{"compound": "Cu2MgSnS4", "space_group": "P21", "system": "Mg on Sn's site", "method": "ML-r2SCAN with HSE06 band edges", "remark": "further charges may be stable", "(0/-1) thermodynamic transition level above the valence band edge [eV]": 0.14}
{"compound": "rhombohedral Lu₆WO₁₂", "space_group": "R3̄", "system": "H interstitial", "method": "ML-DD-RSH-CAM", "remark": "further charges may be stable", "(0/-1) thermodynamic transition level above the valence band edge [eV]": 4.95}
{"compound": "monoclinic Cs₅BiMo₄O₁₆", "space_group": "C2/c", "system": "O-site Cl", "method": "ML-HSE06", "remark": "further charges may be stable", "(0/-1) thermodynamic transition level above the valence band edge [eV]": 4.33}
{"compound": "Ba5Bi3F", "space_group": "I4/mcm", "system": "interstitial Bi", "method": "ML-r2SCAN+rVV10 with HSE06 band edges", "remark": "further charges may be stable", "(0/-1) thermodynamic transition level above the valence band edge [eV]": 0.22}